Surrogate-model predictions

{"formula": "P4/nmm AgLaOS(001) on P63/mmc WSe2(0001)", "xc": "ML-r2SCAN+rVV10", "work of interfacial separation [J/m²]": 0.75}
{"formula": "Pd (001)/PbF₂ (110) stack", "xc": "ML-r2SCAN+rVV10", "remark": "this method failed a lab check: a work of adhesion's change between two substrates", "work of separation (WoS) [J/m²]": 0.78}
{"formula": "ThGe (100)/YAg (110) interface", "xc": "ML-r2SCAN+rVV10", "work of interfacial separation [J/m²]": 1.85}
{"formula": "KSmS₂ (0001)/SrZn₂P₂ (0001) interface", "xc": "ML-r2SCAN+rVV10", "work of interfacial separation [J/m²]": 0.34}